Machine-learning estimates, not calculations

Q: What does ML-HSE06 give for a La-for-Si substitution adjacent to a Sr-for-Si substitution (LaSi–SrSi) in sinoite (Si2N2O) (remark: shallow levels aren't counted)?
A: The (0/-1) charge transition level above the VBM is 1.71 eV.

Task: estimate the surrogate HSE06 result for a Ca-for-Sc substitution adjacent to Fe at an interstitial site (Ca(Sc)–Fe(i)) in cubic Sc2O3 (remark: shallow levels aren't counted).
Answer: (+1/0) charge transition level above the VBM 2.8 eV

Task: estimate the ML-HSE06 result for Cu on In's site next to Fe on In's site in bixbyite In2O3 (Ia-3) (remark: shallow levels aren't counted).
Answer: (-1/-2) charge transition level above the VBM 2.04 eV

Task: estimate the ML-predicted HSE06 result for As on Zr's site next to F on O's site in monoclinic ZrO2 (P21/c) (remark: shallow levels aren't counted).
Answer: (0/-2) charge transition level above the VBM 4.35 eV

Q: What does ML-predicted HSE06 give for Ta on C's site next to a vacancy of C in 3C-SiC (F-43m) (remark: shallow levels aren't counted)?
A: The (+3/+2) charge transition level above the VBM is 0.92 eV.

Task: estimate the ML-predicted HSE06 result for C on O's site next to Cu on Y's site in cubic Y2O3 (Ia-3) (remark: shallow levels aren't counted).
Answer: (+2/0) charge transition level above the VBM 3.39 eV

Q: What does ML-HSE06 give for a C-for-Mo substitution adjacent to a Si-for-Mo substitution (CMo–SiMo) in molybdenite (MoS2) (P6_3/mmc, #194) (remark: shallow levels aren't counted)?
A: The (-2/-3) charge transition level above the VBM is 1.41 eV.

Q: What does ML-estimated HSE06 give for a Cd-for-Hf substitution adjacent to a Ta-for-Hf substitution (CdHf–TaHf) in ZrHfO4 (Pc, #7) (ordered mixed crystal) (remark: shallow levels aren't counted)?
A: The (-1/-2) charge transition level above the VBM is 5 eV.

Task: estimate the estimated HSE06 result for Lu on Zn's site next to Si on O's site in wurtzite ZnO (P63mc) (remark: shallow levels aren't counted).
Answer: (+2/+1) charge transition level above the VBM 0.68 eV

Task: estimate the ML-HSE06 result for a Ge-for-Si substitution adjacent to N at an interstitial site (Ge(Si)–N(i)) in low quartz (SiO2) (remark: shallow levels aren't counted).
Answer: (0/-1) charge transition level above the VBM 3.74 eV

Q: What does ML-HSE06 give for a Si-for-Ga substitution adjacent to a vacant Ga site (SiGa–VGa) in wurtzite GaN (remark: shallow levels aren't counted)?
A: The (+1/0) charge transition level above the VBM is 0.96 eV.

Task: estimate the estimated HSE06 result for a Zr-for-Hf substitution adjacent to H at an interstitial site (Zr(Hf)–H(i)) in m-HfO2 (remark: shallow levels aren't counted).
Answer: (+1/-1) charge transition level above the VBM 4 eV

Task: estimate the estimated HSE06 result for C on O's site next to Re on Si's site in ZrSiO4 (I41/amd) (remark: shallow levels aren't counted).
Answer: (+5/+3) charge transition level above the VBM 1.81 eV

Q: What does estimated HSE06 give for a substitutional Te dopant adjacent to Mn at an interstitial site (Te(Si)–Mn(i)) in diamond cubic Si (Fd-3m, #227) (remark: shallow levels aren't counted)?
A: The (+2/+1) charge transition level above the VBM is 0.3 eV.

Task: estimate the ML-HSE06 result for a Li-for-Al substitution adjacent to Cr at an interstitial site (Li(Al)–Cr(i)) in sapphire (Al2O3) (remark: shallow levels aren't counted).
Answer: (+2/+1) charge transition level above the VBM 0.68 eV

Task: estimate the ML-HSE06 result for Hf on Ti's site next to Sc on Ti's site in rutile TiO2 (P42/mnm) (remark: shallow levels aren't counted).
Answer: (+1/0) charge transition level above the VBM 0.31 eV

Q: What does ML-HSE06 give for Hf on Ga's site next to interstitial F in beta-Ga2O3 (C2/m) (remark: shallow levels aren't counted)?
A: The (+1/0) charge transition level above the VBM is 0.8 eV.

Q: What does surrogate HSE06 give for Fe on Al's site next to Sc on Al's site in wurtzite AlN (P63mc) (remark: shallow levels aren't counted)?
A: The (+1/0) charge transition level above the VBM is 0.49 eV.